Properties predicted by machine learning for materials that may not exist (not first-principles results):

Crystal	Space group	System	Functional	Energy to exchange two nearby atoms [eV]
Na2Cd3SnO6	C2/m	Na–Cd antisite pair, charge: 0	ML-r²SCAN	0.34